Estimated by a model fitted to DFT

cubic Cs2PtCl6 (111) covered by tetragonal CuAl2 (110) / ML-r2SCAN+rVV10 (remark: this method failed a lab check: work of separation) / ideal work of separation 0.65 J/m²
Nb<sub>2</sub>C(100) with a Ni<sub>3</sub>C(11-23) overlayer / ML-r2SCAN+rVV10 / ideal work of separation 4.03 J/m²